an ML model of the study of adsorption in HSE06+D4 (starting from r2SCAN's structures) predicts that the (211) surface of Ca4SiP4 (P-43n) has an adsorption energy of CO by HSE06+D4 of -0.93 eV.